Estimates for ideal, clean interfaces

Im-3m Li(100) on Cmcm FeAl6(111)
functional: ML-r²SCAN+rVV10
work of separation W$_{sep}$: 1.74 J/m2

Pm-3m ScPt(110) on R-3c LaCuO3(10-14)
functional: ML-r²SCAN+rVV10
work of separation W$_{sep}$: 4.35 J/m2

F-43m InSb(110) on Im-3 IrSb3(110)
functional: ML-r²SCAN+rVV10
work of separation W$_{sep}$: 1.3 J/m2

tetragonal WSi$_{2}$(110) on hexagonal MnAs(10$\bar{1}$0)
functional: ML-r²SCAN+rVV10
work of separation W$_{sep}$: 1.98 J/m2

hexagonal Sr(10$\bar{1}$1) on orthorhombic Ca$_{2}$SiO$_{4}$(110)
functional: ML-r²SCAN+rVV10
remark: this method failed a lab check: work of separation
work of separation W$_{sep}$: 0.66 J/m2

tetragonal BaO$_{2}$(001) on cubic HgF$_{2}$(110)
functional: ML-r²SCAN+rVV10
work of separation W$_{sep}$: 1.02 J/m2

body-centered cubic W(110) on rhombohedral CsICl$_{2}$(11$\bar{2}$0)
functional: ML-r²SCAN+rVV10
remark: this method failed a lab check: work of separation
work of separation W$_{sep}$: 1.59 J/m2

rhombohedral Sb(0001) on hexagonal Co(0001)
functional: ML-r²SCAN+rVV10
work of separation W$_{sep}$: 1.6 J/m2